ML estimates (not first-principles results).

With an ML model of the study of adsorption in HSE06 (starting from r2SCAN's structures), we obtain for the (120) Tm2ScAl3Zn3O12 surface (P212121, orthorhombic) a ΔE_ads(CO) at the HSE06 level of -0.83 eV.

With ML-r2SCAN+rVV10 with HSE06 band edges, we obtain for the Sr_Ag defect in AgBi2O3Cl (P21/m, monoclinic) (remark: further charges may be stable) a (1+/0) charge transition level above the VBM of 2.50 eV.

With ML-r2SCAN+rVV10 with HSE06 band edges, we obtain for monolayer SnS on Tl(0001) (remark: this method failed a lab check) an n-type Schottky barrier of 0.63 eV.

With ML-DFT (r2SCAN), we obtain for AlTlTe5S2O12 (P42nm, tetragonal) an ε(0) of 15.8.

Calculations on Li migration by the vacancy mechanism in Rb2Li2TaSb3O12 (F222) (charge: 1, path: the easiest) with ML-HSE06 on a learned potential's paths yield an E_mig of 1.15 eV.

Calculations on a V3Ir contact on InAs(110) with ML-DFT (r2SCAN) yield an interface energy E_int of 1.30 J m-2.

Calculations on Cr8CoB2As5 (P-4m2) with ML-DFT (r2SCAN) yield an incompressibility of 108 GPa.

With ML-r2SCAN+rVV10, we obtain for monolayer PbI2 on Pb(100) an unrelaxed interfacial cleavage energy of 0.22 J m-2.

Calculations on amorphous silicon magnesium oxynitride (Mg/(Si+Mg) = 0.13, N/(N+O) = 0.51) with ML-r2SCAN+rVV10 (remark: a learned potential made the glass) yield a mass density of 2.79 g cm⁻³.

Calculations on BeSn4Bi (C2/c, monoclinic) with ML-DFT (r2SCAN) yield an estimated band gap of 0.00 eV.

With ML-DFT (r2SCAN), we obtain for an AlSr/a-Al2O3 gate stack (remark: a learned potential made the glass; this method failed a lab check) an eWF of 3.27 eV.

Calculations on the interface of NaTa0.5Sb0.5O3 with Ba0.5Pb0.5ZrO3 (substrate: SrTiO3(001)) with an ML model of a dielectric-dependent hybrid + spin-orbit coupling (remark: this method failed a lab check) yield a valence band offset ΔEv (positive if lower in Ba0.5Pb0.5ZrO3) of -1.38 eV.